# Neural-network predictions for real and hypothetical materials (not simulated directly)

formula, space group, functional, estimated band gap with SOC [eV]
NpSe2I2, "C2/m, No. 12", ML-DFT-HSE06, 1.45